Task: estimate the ML-r2SCAN+rVV10 result for Ba8CaP6 [P42_12, tetragonal].
Answer: elastic constant C44 15.0 GPa

Task: estimate the ML-r2SCAN+rVV10 with HSE06 band edges result for H_i in rubidium chloroplatinate (Rb2PtCl6) [Fm-3m, cubic] (in the growth environment that most promotes this defect) (remark: further charges may be stable).
Answer: formation energy (charge -1, Fermi level at VBM) 4.00 eV